# Predictions of a model fitted to DFT for known or invented materials

formula	space group	system	theory	remark	result
CsBiCuCl6	C2	-	ML-r2SCAN + spin-orbit coupling	-	conduction spin splitting 20.4 meV
BiP$_2$RhO$_8$	I4$_1$/amd	-	ML-r²SCAN	-	vibrational free energy (200 K) 78.0 meV/atom
GeV$_3$O$_9$	P4/ncc	-	ML-HSE	-	predicted band gap with spin-orbit coupling 2.70 eV
MgSn(SO$_4$)$_3$	R3c	-	ML-r2SCAN shifted to the HSE06 gap	-	predicted onset above band gap 0.733 eV
Cs4Sn3Ge9S8	P63/mmc	-	ML-r2SCAN+rVV10	-	vibrational free energy (600 K) -186 meV/atom
Yb$_2$In	Pnma	-	ML-r²SCAN	-	interband ε2 (1 eV) 31.3
NbTeSe$_2$	P2/m	-	ML-r2SCAN+rVV10	-	reflectance (550 nm) 41.6 %
Lu$_2$Ir$_5$B$_4$	Fmmm	-	ML-r²SCAN	-	lowest plasma frequency 2.71 eV
BaGd$_2$H$_2$I$_2$	I4/mmm	-	ML-r²SCAN	-	largest atomic moment 7.0 μB
Hf$_3$Al$_3$C	Fd$\bar{3}$m	-	ML-r²SCAN	-	states at the Fermi level 0.593 per eV per atom
podlesnoite (BaCa$_2$(CO$_3$)$_2$F$_2$)	-	Pm incorporated on the Ca sublattice (PmCa), in the growth regime where the defect forms most readily	ML-r2SCAN with HSE06 band edges	further charges may be stable	formation energy with Fermi level at valence band top (charge 0) 2.17 eV
Na$_2$YSiS$_5$	R$\bar{3}$	-	ML-r²SCAN	-	predicted gap slope with log volume 0.91 eV